formula; symmetry; functional; real part of the dielectric function at 633 nm
AgZn3Al12; P4/mmm; ML-r2SCAN; -39.4
La2RhP3Si4; P-4m2; ML-r2SCAN; 4.4
Sr2RhPt3Sn4; P-4m2; ML-r2SCAN; -8.6
LaRuN2; Amm2; ML-r2SCAN; 7.0
MgPdGa3; P21/m; ML-r2SCAN; -15.1
NiPt2Au; R-3m; ML-r2SCAN; -13.0
Hf2PdZn; P21/m; ML-r2SCAN; -2.5
V10Si6C; P-31m; ML-r2SCAN; 0.4
Ba8SrMg21Zn15Au; P3m1; ML-r2SCAN; -11.8
Sr3Ag3Sn; Cmcm; ML-r2SCAN; -7.0
YZr3Al4; Pbcn; ML-r2SCAN; 1.2
Ti8C; I4/mmm; ML-r2SCAN; 0.4
Sc4Cu5Ga; P4/mmm; ML-r2SCAN; -2.7
SrBaSn2P2; P4mm; ML-r²SCAN+rVV10; 2.8
Sr2RhZn3Ge4; P-4m2; ML-r2SCAN; -4.5
Zr6Zn5Si2Ag2Pd; P4mm; ML-r2SCAN; 1.3
Pd6Sn2As; P-62m; ML-r2SCAN; -5.0
ThNiAuGaAl; P4/nmm; ML-r2SCAN; -2.3
Sc2CdGe2; P4/mbm; ML-r2SCAN; 8.5
Sr6Ru5Cu; P21/c; ML-r2SCAN; 2.8
YGaGe; I4/mmm; ML-r2SCAN; 0.3
FeNiPdAg; F-43m; ML-r2SCAN; -7.0
V11CrB8; P2/m; ML-r2SCAN; 4.2
LaTaPb; Pmmn; ML-r2SCAN; 5.6
NbBi9Sb5As8Rh; Pmmn; ML-r2SCAN; -6.9
YZr2Zn3Au6; Amm2; ML-r2SCAN; -2.1
FeCo2Ga4; R-3m; ML-r2SCAN; -3.1
LaPd2B2C; I4/mmm; ML-r2SCAN; 5.2
Sc6GeSe5; C2/m; ML-r2SCAN; 3.9
Ba4Zr2ZnGa3Cu2; Imm2; ML-r2SCAN; -0.3
LaMg27In12Ga6Cu4; P4/nmm; ML-r2SCAN; -22.9
Er2Zn17; R-3m; ML-r2SCAN; 0.7